Estimates, from a fitted model

Slide 4: Be2Ag3PO6 at a glance
ML-estimated static dielectric constant: 9